ML-DFT (r2SCAN) gives Mg2ScPd3 [Cmmm] a worst-axis ρ0λ of 13.8 ×10⁻¹⁶ Ω m².

ML-DFT (r2SCAN) gives Cu2Au5Si [Cmcm] a worst-axis ρ0λ of 18.8 ×10⁻¹⁶ Ω m².